Machine-learning estimates, not calculations

Fd-3m Si(100) on P63mc PbI2(0001) [4H polytype] was studied in surrogate r2SCAN+rVV10, where its interfacial work of separation equals 0.26 J m-2.